crystal, symmetry, system, functional, result
SrCa2CuF8, No. 2, at 300 K, ML-r2SCAN, k_L (no isotope scattering) 2.10 W/(m K)
LiZr(CO3)(PO4), No. 4, at 300 K, ML-r2SCAN, k_L (no isotope scattering) 1.62 W/(m K)
Gd3NbO7, Cmcm, at 300 K, ML-r2SCAN, k_L (no isotope scattering) 2.00 W/(m K)
Ba2Al2Se5, No. 15, -, ML-r2SCAN, "average lattice thermal conductivity κ_L at 300 K without isotope scattering (Boltzmann transport equation, r2SCAN) 0.70 W/(m K)"
CaLaAlO4, No. 107, -, ML-r2SCAN, "average lattice thermal conductivity κ_L at 300 K without isotope scattering (Boltzmann transport equation, r2SCAN) 6.8 W/(m K)"
Mg4TeSe2S, I-42m, at 300 K, ML-r2SCAN, k_L (no isotope scattering) 11.7 W/(m K)
Li2CaGeO4, P213, at 300 K, ML-r2SCAN, k_L (no isotope scattering) 3.8 W/(m K)
LaSnSb7SO13, No. 14, -, ML-r2SCAN, "average lattice thermal conductivity κ_L at 300 K without isotope scattering (Boltzmann transport equation, r2SCAN) 1.07 W/(m K)"
TbY2Hf3Cl3O9, P-1, at 300 K, ML-r2SCAN, k_L (no isotope scattering) 4.0 W/(m K)
Y2Al4S9, No. 165, at 300 K, ML-r2SCAN, k_L (no isotope scattering) 2.95 W/(m K)
SrCd2Si2O7, No. 31, at 300 K, ML-r2SCAN, k_L (no isotope scattering) 1.34 W/(m K)
NbIn31P32, No. 15, at 300 K, ML-r2SCAN+rVV10, k_L (no isotope scattering) 12.5 W/(m K)
KMgSb, No. 129, -, ML-r2SCAN, "average lattice thermal conductivity κ_L at 300 K without isotope scattering (Boltzmann transport equation, r2SCAN) 3.7 W/(m K)"
Pb2UO5, No. 14, -, ML-r2SCAN+rVV10, "average lattice thermal conductivity κ_L at 300 K without isotope scattering (Boltzmann transport equation, r2SCAN) 1.42 W/(m K)"
AgBSe4, P2/c, at 300 K, ML-r2SCAN, k_L (no isotope scattering) 0.72 W/(m K)
ScHfC2N5, No. 63, at 300 K, ML-r2SCAN, k_L (no isotope scattering) 5.5 W/(m K)
CsTbHgSe3, No. 63, at 300 K, ML-r2SCAN+rVV10, k_L (no isotope scattering) 0.94 W/(m K)
Sr12Be17O29, No. 216, at 300 K, ML-r2SCAN, k_L (no isotope scattering) 2.59 W/(m K)
CsNaSb2P2, No. 20, temperature: 300, ML-r2SCAN+rVV10, "average lattice thermal conductivity κ_L at 300 K without isotope scattering (Boltzmann transport equation, r2SCAN) 0.55 W/(m K)"
Y2NiPdO6, No. 146, at 300 K, ML-r2SCAN+U, k_L (no isotope scattering) 6.1 W/(m K)
Ag2PtO3, No. 8, temperature: 300, ML-r2SCAN, "average lattice thermal conductivity κ_L at 300 K without isotope scattering (Boltzmann transport equation, r2SCAN) 2.71 W/(m K)"
SrSiTe5W2, No. 33, temperature: 300, ML-r2SCAN+rVV10, "average lattice thermal conductivity κ_L at 300 K without isotope scattering (Boltzmann transport equation, r2SCAN) 1.29 W/(m K)"
Zn2Cd4HgSe7, Cm, at 300 K, ML-r2SCAN+rVV10, k_L (no isotope scattering) 1.28 W/(m K)
SrWO4, No. 88, at 300 K, ML-r2SCAN, k_L (no isotope scattering) 3.3 W/(m K)